Machine-learning estimates, not calculations

1. polar orthorhombic HfO2, Nb on Hf's site next to W on Hf's site: ML-HSE06 (remark: shallow levels aren't counted) transition level above valence band (+1/0) 3.81 eV
2. 4H-SiC (space group P63mc), La_Si substitutional defect next to Sb at a site normally held by C: estimated HSE06 (remark: shallow levels aren't counted) +3/+2 ionization level above the VBM 0.1 eV
3. α-Al2O3, beryllium at an aluminum site paired with a hydrogen interstitial: estimated HSE06 complex binding energy with E_F at mid-gap 1.23 eV